At the ML-r²SCAN level, orthorhombic HfRhP in Pnma shows a modulus of rigidity of 111 GPa.

According to ML-r²SCAN, Ti4GaPt in P-6 has a modulus of rigidity of 63 GPa.

According to ML-r²SCAN, hexagonal KCu3Au2 in P6/mmm has a modulus of rigidity of 34 GPa.

At the ML-r²SCAN level, monoclinic In2RhO3 in C2/m shows a modulus of rigidity of 52 GPa.